Crystal	Symmetry	Theory	Remark	Minimum lattice thermal conductivity [W/m-K]
Ca₈Zn₂NiSbRh₄	C2/m, #12	ML-DFT-r2SCAN	probably metallic, and in good metals electrons carry most of the heat	0.58
Ca3ZrGa4	P4/mmm	ML-DFT-r2SCAN	probably metallic, and in good metals electrons carry most of the heat	0.68